# Properties predicted by machine learning for known or invented materials (not simulated directly)

With ML-HSE06 hybrid DFT, we obtain for CaLaAgSeS2 [#160] (remark: without LO-TO splitting) a highest optical phonon frequency at Γ of 273 1/cm.
Calculations on As in dilute solid solution in zirconium [#191] with ML-r2SCAN meta-GGA yield an E_sol relative to the pure solute element of -1.54 eV.